Na4MoO5 [I4/m] by ML-DFT (r2SCAN) → hole mass 8.1 m_e
KNiSbO4 [Cm] by ML-r²SCAN+U → hole mass 5.7 m_e